ML estimates for materials that may not exist:

Compound & Method & Energy per unit interface area [J/m^2] \\
\hline
ZrW$_{2}$/c-BN(110) interface & ML-DFT-r2SCAN & 3.32 \\
Be5Au on AlN(0001) & ML-DFT-r2SCAN & 1.36 \\
BePd/Cd$_{2}$SeTe(001) interface & ML-DFT-r2SCAN & 0.78 \\
RhBi/AlGaN$_{2}$(000$\bar{1}$) interface & ML-DFT-r2SCAN & 2.22 \\
Ni/InAlP$_{2}$(001) interface & ML-DFT-r2SCAN & -0.02 \\
NiAs/H-terminated diamond(100) interface & ML-DFT-r2SCAN & 1.08 \\
Zr$_{2}$Ga/diamond(110) interface & ML-DFT-r2SCAN & 3.02 \\
YAu/diamond(100) interface & ML-DFT-r2SCAN & 3.22 \\